Estimates, from a fitted model

compound | ML-estimated band gap [electron volts]
KCdC3S3N3: 4.1
Sr1.97Ca0.03NiWO6: 3.2
DyCsCdS3 (dysprosium cesium cadmium sulfide) (Cc): 3.2
Ga0.01TeYb0.99: 1.7
ZnSe0.02S0.98: 3.6
CoSc0.1Ti0.9O3 (cobalt scandium titanium oxide): 2.1
SrAg2GeSe4: 1.4
Ba5Er2Zr0.9Ti0.1Al2O13: 4.9